{"compound": "ZnP2", "space_group": "P21/c", "system": "Li on Zn's site", "method": "an ML model of the study of a defect (r2SCAN, against HSE06's band edges)", "remark": "further charges may be stable", "defect formation energy for a midgap Fermi level, minimized over the allowed atomic chemical potentials [eV]": 0.34}
{"compound": "film of Cu(100) (Fm-3m) on MgS(100) (Fm-3m)", "method": "ML-r2SCAN+rVV10 with HSE06 band edges", "remark": "this method failed a lab check", "electron Schottky barrier [eV]": 1.11}
{"compound": "Co4TaZn3", "space_group": "I4/mmm, tetragonal", "system": "Co and Zn on each other's sites, charge: 0", "method": "ML-r²SCAN", "close anti-site pair energy [eV]": 0.07}
{"compound": "Cu2GeSr", "space_group": "P63/mmc, hexagonal", "system": "(0001) facet", "method": "ML-r²SCAN", "specific surface energy [J m⁻²]": 0.89}
{"compound": "amorphous Zr75Hf25 oxynitride with 43% N", "method": "ML-r2SCAN+rVV10", "remark": "a learned potential made the glass", "Young modulus [GPa]": 153}
{"compound": "Bi2GeS4", "space_group": "R-3m, rhombohedral", "method": "ML-r2SCAN, over all directions", "electron effective mass m* [mₑ]": 0.271}
{"compound": "amorphous Hf72Ta16Sc12 oxide", "method": "ML-r2SCAN+rVV10", "remark": "a learned potential made the glass", "energy of formation from the elements [eV per atom]": -3.62}
{"compound": "Pm-3m LuMg(111) on F-43m ZnS(100)", "method": "ML-r2SCAN+rVV10", "remark": "this method failed a lab check", "work per unit area to separate the interface into two free surfaces [J m⁻²]": 2.94}
{"compound": "amorphous La0.69Hf0.14Si0.13Ta0.04Ox", "method": "ML-r²SCAN", "remark": "a learned potential made the glass", "static k value": 22.1}
{"compound": "AgKSn2Te3", "space_group": "P63mc, hexagonal", "method": "ML-r2SCANh", "optical dielectric constant": 13.1}
{"compound": "PtRh2Sn4", "space_group": "R-3m, rhombohedral", "method": "ML-r²SCAN", "plasma energy [eV]": 5.75}
{"compound": "amorphous Ca0.53Zr0.47Ox", "method": "ML-r2SCAN+rVV10", "remark": "a learned potential made the glass", "Young modulus [GPa]": 98}
{"compound": "AgBiS2", "space_group": "R-3m, rhombohedral", "method": "ML-r2SCAN+rVV10", "hole effective mass mh* [mₑ]": 0.39}
{"compound": "amorphous Si98La2 oxynitride with 20% N", "method": "ML-HSE06", "remark": "a learned potential made the glass", "estimated band gap including tail states [eV]": 4.75}
{"compound": "YCoO3", "space_group": "Pnma", "system": "V on Co's site", "method": "ML-HSE06", "remark": "further charges may be stable", "E(0/−) - E_VBM [eV]": 2.77}
{"compound": "C10H10Br4", "space_group": "P21/c, monoclinic", "method": "ML-r2SCAN+rVV10", "estimated band gap [eV]": 3.75}
{"compound": "Ag5S3", "space_group": "I4/mcm", "method": "ML-HSE06", "estimated band gap [eV]": 0.00}
{"compound": "In0.1875Al0.375Ga0.4375As/In0.625Al0.25Ga0.125Sb on InP(001)", "method": "ML-HSE06 with spin–orbit coupling", "remark": "this method failed a lab check", "valence band discontinuity ΔEv (positive if higher in In0.1875Al0.375Ga0.4375As) [eV]": -1.02}
{"compound": "O4SrY2", "space_group": "Pnma, orthorhombic", "system": "temp. 300 K", "method": "ML-r²SCAN", "lattice contribution to thermal conductivity in the isotopically pure limit [W/m-K]": 4.3}
{"compound": "IrSr deposited on Al2O3", "method": "ML-r²SCAN", "remark": "a learned potential made the glass", "unrelaxed Wad [J m⁻²]": 1.94}
{"compound": "CaCuGdSSe2", "space_group": "Cmcm, orthorhombic", "system": "S hopping between interstitial positions, path: the easiest", "method": "ML-HSE06 on a learned potential's paths", "migration barrier [eV]": 0.51}
{"compound": "1L ZrS2 in contact with IrTe2", "method": "ML-r2SCAN+rVV10 with HSE06 band edges", "remark": "this method failed a lab check", "electron Schottky barrier [eV]": 0.30}
{"compound": "Ba3O7Sn2", "space_group": "Cmcm, orthorhombic", "system": "O diffusion via vacancies, ion charge: -2, path: the easiest", "method": "ML-r2SCAN on a learned potential's paths", "migration barrier [eV]": 0.60}
{"compound": "Cd0.4375Mg0.5625S0.9375Se0.0625/Zn0.75Cd0.25S0.625Se0.375 on GaSb(110)", "method": "ML-HSE06 with spin–orbit coupling", "remark": "this method failed a lab check", "conduction band discontinuity ΔEc (positive if higher in Zn0.75Cd0.25S0.625Se0.375) [eV]": -0.38}